crystal	space group	system	theory	remark	result
Ti3NiRh(110) surface	Pm-3m	-	ML-DFT (PBEsol)	-	WF 3.93 eV
BaAlH4Cl	C2/m	-	ML-r2SCAN meta-GGA	-	valence-band hole effective mass 1.64 m_e
Cu4ZnO3	Pmmm	V_{Zn}^0 center, Zn-rich	ML-r2SCAN meta-GGA	-	formation energy 2.07 eV
PbSnO3/PbZrO3 heterojunction, pseudomorphic on BiSc0.75In0.25O3(001)	-	-	an ML model of a dielectric-dependent hybrid + spin-orbit coupling	this method failed a lab check	conduction band offset of the second layer with respect to the first layer 0.68 eV
Gd2FeN2	P63/mmc	-	ML-r2SCAN meta-GGA	-	rigidity modulus 76 GPa
AlAs1−xPx (x = 0.25)/AlxGa1−xP (x = 0.1875) heterojunction, pseudomorphic on GaAs(001)	-	-	ML-HSE06 + spin-orbit coupling	this method failed a lab check	valence band offset of the first layer with respect to the second layer -0.26 eV
Li2SnSe2S	Cmc21	S_{Se} center, Δμ at the growth limit of lowest defect ΔH_f	ML-r2SCAN+rVV10 with HSE06 band edges	further charges may be stable	E_form (E_F at midgap) 0.01 eV
Si12H17As3O2S	Pc	-	ML-r2SCAN+rVV10	-	valence-band hole effective mass 2.56 m_e
amorphous Y15.2Si14.1Al7.8O62.8	-	-	ML-r2SCAN meta-GGA	a learned potential made the glass	energy of formation per atom -3.34 eV atom⁻¹
YPtSb2	Cmcm	-	ML-r2SCAN meta-GGA	-	bulk modulus B 90 GPa
β-AlGaO3/β-Ga2O3 heterojunction, pseudomorphic on β-In0.25Ga1.75O3(−201)	-	-	an ML model of a dielectric-dependent hybrid + spin-orbit coupling	this method failed a lab check	conduction band offset of the second layer with respect to the first layer -0.81 eV
Sb2Te2S	R-3m	N_{S} center	ML-HSE06 hybrid DFT	further charges may be stable	(0/-1) charge transition level above the VBM 0.00 eV